# A fitted model's guesses for possibly hypothetical materials

- BaAlBO4 (Cm, no. 8): ML-HSE06 with spin-orbit coupling estimated energy gap 6.03 eV
- HfTh3O8 (P1, no. 1): ML-DD-r2SCANH with spin-orbit coupling estimated energy gap 6.71 eV